Machine-learned estimates follow: all values approximate what the named method would give, and none is a calculation or measurement. Some random noise has been added.

This section concerns the nearest-neighbour pair of Te occupying one O site and one Ag atom in place of a host Y atom in bixbyite Y2O3, whose binding energy (drop in energy from two distant neutral defects to one neutral pair) in surrogate HSE06 is about 3.2 eV.
System: one N atom adsorbed on the sheet paired with a single F atom replacing Se at nearest-neighbour distance in monolayer MoSe2 (remark: all defects neutral); functional: surrogate HSE06; defect-defect binding energy: about 1.1 eV.
Density functional theory with surrogate HSE06 puts the defect binding energy (pair and separate parts all uncharged, positive means bound) for an empty O lattice site in the first coordination shell of Cd at a site normally held by La in La2O3 at 3.77 eV.
If you need the binding energy (energy released when two neutral defects form a neutral pair) for a defect pair in monolayer MoTe2 with a single Sc adatom next to substitutional Si on the Mo site, surrogate HSE06 gives 3.0 eV.
Modelling Ti on the Mo sublattice and a single Ni adatom on neighbouring sites in monolayer MoSe2 (remark: all defects neutral) with surrogate HSE06, one finds that the pairwise binding energy is about 1.7 eV.
According to surrogate HSE06, the binding energy (cost of moving the two defects far apart, all species neutral) for a complex of the S_O substitutional defect and the Pt_Be substitutional defect at nearest-neighbour separation in BeO equals 1.1 eV.
For the first-neighbour pair formed by Y on the Si sublattice and a single Au interstitial in SiC (P63mc) (remark: all defects neutral), surrogate HSE06 gives the binding energy as 1.1 eV.
Our surrogate HSE06 estimate of the pair binding strength (energy by which the neutral pair lies below its separate neutral constituents) for a single Sr vacancy and P substituting for O in adjacent positions in the tetragonal SrTiO3 lattice is 3.3 eV.
